About these data: all values are estimated by a machine-learned model of the named method and are neither calculated nor measured. Some random noise has been added.

The table lists the estimated DFT-HSE06 binding energy of the complex (neutral defects, energy cost of separating the pair) for bismuth substituting for tellurium paired with phosphorus substituting for tellurium (BiTe–PTe) in cubic ZnTe as -0.2 eV.
Checked the estimated DFT-HSE06 binding energy (positive if they attract) (between neutral defects) for a substitutional Au impurity at the Zn site neighboring a substitutional O impurity at the S site in zinc-blende ZnS and got 0.7 eV.
For reference, the estimated DFT-HSE06 pair binding energy for neutral defects (energy released on pairing) for the (Y_Ti + Cl_i) complex in rutile TiO2 is 1.1 eV.
Within estimated DFT-HSE06, the binding energy (positive if they attract) (between neutral defects) for N on O's site next to interstitial Li in bixbyite In2O3 (Ia-3) comes to 2.8 eV.
The predicted E_bind (positive if bound) for neutral pair from neutral constituents for a defect pair of an arsenic-on-oxygen substitution and an antimony-on-silicon substitution in zircon-type hafnium silicate, using estimated DFT-HSE06, is 4.45 eV.
Density functional theory with estimated DFT-HSE06 puts the binding energy Eb (neutral pair from neutral constituents, > 0 is attractive) for the Ru-Hf pair (Ruᵢ–Hfᵢ) in wurtzite beryllium oxide (P6₃mc) at 0.65 eV.
In estimated DFT-HSE06, the E$_{bind}$ for neutral pair from neutral constituents (energy cost of separating the pair) associated with the complex formed by a Re substitutional and the Nb interstitial (Re$_{C}$–Nb$_{i}$) in cubic diamond (carbon) is 4.8 eV.
The estimated DFT-HSE06 Eb for neutral defects (positive = bound) for Au in an interstitial position adjacent to Se substituting for O in A-La2O3 is about 0.8 eV.
For La on Hf's site next to S on O's site in HfO2 (Pca21), the binding energy of the complex (neutral pair from neutral constituents, energy released on pairing) at the estimated DFT-HSE06 level of theory is 0.33 eV.
The estimated DFT-HSE06 data give the Eb (isolated defects minus complex) for neutral defects for a Mo_i-Ru_i pair in tetragonal hafnium orthosilicate (I41/amd, No. 141) as about 1.3 eV.
Estimated DFT-HSE06 E_b for neutral defects (positive if bound) for Bi on O's site next to interstitial Cu in alpha-quartz GeO2 (P3121): about 1.6 eV.
Here the binding energy of the complex (energy released on pairing) for neutral pair from neutral constituents for P on O's site next to interstitial Mn in cubic Y2O3 (Ia-3) is given by estimated DFT-HSE06 as about 4.44 eV.
